amorphous Te0.36Ge0.31Sb0.22Ga0.11 | ML-r2SCAN+D3 (remark: a learned potential made the glass) | form. energy -0.02 eV/atom
interface of KNbO3 with Sr0.5Pb0.5Hf0.5Ti0.5O3, strained to SrTiO3 (001) | an ML model of a dielectric-dependent hybrid + SOC (remark: this method failed a lab check) | E_c(Sr0.5Pb0.5Hf0.5Ti0.5O3) - E_c(KNbO3) 1.47 eV